Estimates, from a fitted model

Columns: ML-estimated band gap [electronvolts]; ML-estimated volume per atom [Å³]; ML-estimated heat conductivity [W/m·K]; ML-estimated Debye θ [K]
Sn<sub>0.4</sub>Pb<sub>0.6</sub>Se: 0.10 28.1 1.28 180
Ge<sub>0.03</sub>TePb<sub>0.97</sub>: 0.30 33.0 1.87 170
LiPr<sub>2</sub>Te<sub>5</sub>Ag<sub>3</sub> [Cmcm]: 1.08 28.2 0.63 180
CsF<sub>0.2</sub>H<sub>0.8</sub>: 4.29 31.8 1.00 140
Zn<sub>0.53</sub>Be<sub>0.47</sub>Se [F-43m]: 3.74 19.83 9.0 340
Rb<sub>2</sub>KTmCl<sub>6</sub>: 6.76 32.5 1.02 180
LuTmO<sub>3</sub>: 5.94 13.55 3.63 390
Pr0.05La0.95Ti3B4O12: 1.95 10.44 3.83 550
Mg(ScTe<sub>2</sub>)<sub>2</sub>: 1.22 30.0 1.95 210
Ba<sub>4</sub>Sr<sub>2</sub>Sn<sub>3</sub>: 0.70 41.5 0.71 160
Cs<sub>3</sub>Eu<sub>3</sub>P<sub>2</sub>O<sub>9</sub>: 2.49 18.32 1.79 260
MgP1.8V0.2O6: 3.27 11.97 4.73 580
NaInS0.6Se1.4: 2.60 23.5 1.23 240
Zn<sub>2</sub>GeS<sub>4</sub>: 3.12 21.1 3.53 320
KBaAsS3: 2.70 28.8 0.86 200
NaB(AsS<sub>3</sub>)<sub>2</sub>: 2.63 22.5 1.20 220